RbSb3TeSe4 (Pm) was studied in ML-DD-r2SCANH with spin-orbit coupling, where its predicted electronic band gap equals 1.08 eV. monoclinic CrCuO<sub>8</sub>S<sub>2</sub> (No. 15) was studied in ML-DD-r2SCANH with spin-orbit coupling, where its predicted electronic band gap equals 4.58 eV. Within ML-HSE06 hybrid DFT, La2Ta4Sn2O15 (P1) is found to have a predicted electronic band gap of 2.97 eV. Within ML-HSEsol, monoclinic Ca<sub>3</sub>CdO<sub>12</sub>Ti<sub>3</sub>Zr (No. 3) is found to have a predicted electronic band gap of 4.23 eV. C6H6CuClO4 (Cmcm) was studied in ML-HSE06 hybrid DFT, where its predicted electronic band gap equals 3.41 eV. tetragonal Be<sub>2</sub>O<sub>19</sub>Si<sub>4</sub>Sr<sub>7</sub>Zn<sub>2</sub> (No. 113) was studied in ML-HSE06 hybrid DFT, where its predicted electronic band gap equals 5.62 eV. RbAgMnCl4 (P21/m) was studied in ML-HSE06 hybrid DFT, where its predicted electronic band gap equals 4.35 eV. NbSeF2 (P-1) was studied in ML-HSE06 hybrid DFT, where its predicted electronic band gap equals 0.88 eV. Within ML-HSE06 hybrid DFT, cubic H<sub>12</sub>LuMn<sub>4</sub>Y (No. 216) is found to have a predicted electronic band gap of 2.02 eV. Within ML-HSE06 hybrid DFT, Y2Hf3O9 (P63/mcm) is found to have a predicted electronic band gap of 4.38 eV. monoclinic AcClO<sub>4</sub>Se (No. 12) was studied in ML-DD-RSH-CAM with spin-orbit coupling, where its predicted electronic band gap equals 7.37 eV. tetragonal CaCu<sub>2</sub>Se<sub>4</sub>Sn (No. 111) was studied in ML-DD-RSH-CAM with spin-orbit coupling, where its predicted electronic band gap equals 1.44 eV. Within ML-HSEsol, MgAl3GeN5 (P-1) is found to have a predicted electronic band gap of 4.58 eV. Within ML-HSE06 hybrid DFT, triclinic KO<sub>15</sub>P<sub>5</sub>Pb<sub>2</sub> (No. 2) is found to have a predicted electronic band gap of 6.12 eV. monoclinic Cl<sub>6</sub>KLaRb<sub>2</sub> (No. 14) was studied in ML-HSE06 hybrid DFT, where its predicted electronic band gap equals 6.83 eV. NiPtSiP$_2$Se (Pca2$_1$) was studied in ML-GW (G0W0 from r2SCAN), where its predicted electronic band gap equals 0.65 eV. monoclinic SSb<sub>4</sub>Se<sub>5</sub> (No. 4) was studied in ML-HSE06 hybrid DFT, where its predicted electronic band gap equals 1.52 eV. Within ML-HSE06 hybrid DFT, orthorhombic HgN<sub>2</sub>Si (No. 33) is found to have a predicted electronic band gap of 1.81 eV. Within ML-HSE06 hybrid DFT, CuSn2S4 (P4332) is found to have a predicted electronic band gap of 0.00 eV. Within ML-HSE06 hybrid DFT, monoclinic Ba<sub>2</sub>Nb<sub>2</sub>O<sub>12</sub>ThW (No. 15) is found to have a predicted electronic band gap of 5.32 eV. Within ML-HSE06 hybrid DFT, tetragonal Bi<sub>2</sub>Ga<sub>4</sub>GeTe (No. 121) is found to have a predicted electronic band gap of 0.06 eV. Within ML-HSE06 hybrid DFT, SrYAgSeTe2 (Cmcm) is found to have a predicted electronic band gap of 1.57 eV. monoclinic Cd<sub>3</sub>O<sub>8</sub>V<sub>2</sub> (No. 12) was studied in ML-GW (G0W0 from r2SCAN), where its predicted electronic band gap equals 4.71 eV. triclinic C<sub>10</sub>H<sub>14</sub>SnO<sub>9</sub> (No. 2) was studied in ML-HSE06 hybrid DFT, where its predicted electronic band gap equals 4.09 eV. Within ML-HSE06 hybrid DFT, monoclinic CrMgO<sub>8</sub>W<sub>2</sub> (No. 15) is found to have a predicted electronic band gap of 1.59 eV. Within ML-DD-r2SCANH with spin-orbit coupling, trigonal Ag<sub>12</sub>K<sub>3</sub>RbS<sub>8</sub> (No. 164) is found to have a predicted electronic band gap of 2.23 eV. orthorhombic Ge<sub>2</sub>Na<sub>2</sub>O<sub>5</sub> (No. 61) was studied in ML-HSE06 hybrid DFT, where its predicted electronic band gap equals 4.99 eV. triclinic CuF<sub>11</sub>GeNa<sub>2</sub>Rb<sub>2</sub> (No. 2) was studied in ML-HSE06 hybrid DFT, where its predicted electronic band gap equals 3.86 eV. monoclinic Ag<sub>2</sub>Nb<sub>8</sub>O<sub>21</sub> (No. 12) was studied in ML-HSE06 hybrid DFT, where its predicted electronic band gap equals 2.95 eV. orthorhombic AsNiRh (No. 62) was studied in ML-HSE06 hybrid DFT, where its predicted electronic band gap equals 0.00 eV. monoclinic Br<sub>8</sub>Na<sub>2</sub>NpSn (No. 10) was studied in ML-HSE06 hybrid DFT, where its predicted electronic band gap equals 1.42 eV. Within ML-HSE06 hybrid DFT, tetragonal Na<sub>2</sub>O<sub>4</sub>SnZn (No. 82) is found to have a predicted electronic band gap of 3.31 eV.